| Compound | Space group | Functional | net magnetic moment μ [μB per atom] |
|---|---|---|---|
| MgLaTaO4F2 | P-1 | ML-HSEsol | 0.000 |
| NaBa₂S₂Se | R3̄m | ML-DFT-HSE06 | 0.000 |
| Cu₅LiCl₆ | P31m | ML-r2SCAN+rVV10 | 0.000 |
| Mn5Cr3Fe2Co5Si10 | Pm | ML-DFT-PBEsol | 0.015 |
| GaInNiF₆ | P312 | ML-r2SCAN+U | 0.230 |
| Sn₅CrK₁₆C₁₀N₆O₁₄ | P2₁/c | ML-r2SCAN+rVV10 | 0.013 |
| Al₄Sc₂Ba₆O₁₅ | Cc | ML-DFT-r2SCAN | 0.000 |
| Sr₃Si₄Ge₂Pt₃ | C2/m | ML-r2SCAN+rVV10 | 0.000 |
| TaNa₂KS₄ | Ama2 | ML-DFT-r2SCAN | 0.000 |
| Pd₂OSe | P6̄m2 | ML-DFT-r2SCAN | 0.000 |
| Pd₂Hf | I4/mmm | ML-DFT-r2SCAN | 0.000 |
| SnTa₃Zr₃Hf₂ | P4/nmm | ML-DFT-r2SCAN | 0.001 |
| AgBr | Fm3̄m | ML-rev-vdW-DF2 | 0.000 |
| Ga5As3S3 | Pmm2 | ML-r2SCAN+rVV10 | 0.000 |
| Nb₅AlB₆W₄Cl₂ | P6̄2m | ML-DFT-PBEsol | 0.000 |
| AlGaMgGeN₄ | Pm | ML-DFT-r2SCAN | 0.000 |